Rough figures, taken from calculations and perturbed at random

α-quartz SiO2 [P3221], Al on Si's site next to Ge on Si's site
functional: approximate hybrid DFT (HSE06)
transition level below conduction band (+1/0): 7.92 eV

monoclinic HfZrO4 [Pc], Y_Zr–Ti_Hf complex, ordered alloy
functional: approximate hybrid DFT (HSE06)
transition level below conduction band (-2/-3): -0.2 eV

2H-WSe2 [P63/mmc], Re on W's site next to a vacancy of W
functional: approximate hybrid DFT (HSE06)
transition level below conduction band (-1/-2): 0.26 eV

monoclinic ZrO2, Sc_Zr–N_O complex
functional: approximate hybrid DFT (HSE06)
remark: N_O–Sc_Zr(+4) may not be converged; the host may rearrange around N_O–Sc_Zr(+3)
transition level below conduction band (+4/+3): 3.4 eV

zinc blende InP, P_In–N_P complex
functional: approximate hybrid DFT (HSE06)
transition level below conduction band (+2/0): 0.71 eV

diamond (C), Ge_C–Be_C complex
functional: approximate hybrid DFT (HSE06)
remark: at or just beyond a band edge in HSE06
transition level below conduction band (+1/0): 5.55 eV

zircon-type ZrSiO4, V_O–V_O complex
functional: approximate hybrid DFT (HSE06)
transition level below conduction band (-2/-3): 0.38 eV

rutile GeO2 [P42/mnm], vacancy of Ge next to a vacancy of O
functional: approximate hybrid DFT (HSE06)
remark: v_Ge–v_O(-4) may not be converged; v_Ge–v_O can rearrange into a lower defect; at or just beyond a band edge in HSE06
transition level below conduction band (-2/-4): -0.29 eV

zircon-type HfSiO4, V_Si–Ti_Hf complex
functional: approximate hybrid DFT (HSE06)
remark: the host may rearrange around Ti_Hf–v_Si(+1); a lower state of Ti_Hf–v_Si(+1) may be missing; Ti_Hf–v_Si can rearrange into a lower defect
transition level below conduction band (+1/-1): 5.15 eV

zinc-blende GaAs [F-43m], N on As's site next to a vacancy of Ga
functional: approximate hybrid DFT (HSE06)
transition level below conduction band (-1/-2): 0.82 eV

cubic BN, V_N–Mg_B complex
functional: approximate hybrid DFT (HSE06)
transition level below conduction band (0/-1): 1.43 eV

wurtzite GaN [P63mc], Mn_Ga–Li_Ga complex
functional: approximate hybrid DFT (HSE06)
transition level below conduction band (-1/-2): 1.03 eV

cubic CaF2 [Fm-3m], H_i–V_Ca complex
functional: approximate hybrid DFT (HSE06)
remark: v_Ca–H_i(-3) may not be converged
transition level below conduction band (-1/-3): 2.02 eV

beta-Si3N4, V_Si–C_Si complex
functional: approximate hybrid DFT (HSE06)
remark: C_Si–v_Si(-4) may not be converged; some electrons of C_Si–v_Si(-6) may be the host's own; C_Si–v_Si(-6) may not be converged; C_Si–v_Si can rearrange into a lower defect
transition level below conduction band (-4/-6): 0.56 eV

c-Si, F_i–F_i complex
functional: approximate hybrid DFT (HSE06)
transition level below conduction band (+2/0): 1.41 eV

sapphire (Al2O3), N_O–C_Al complex
functional: approximate hybrid DFT (HSE06)
remark: C_Al–N_O(-4) has rearranged away from the named sites; C_Al–N_O(-4) may not be converged; the host may rearrange around C_Al–N_O(-4)
transition level below conduction band (-3/-4): 1.18 eV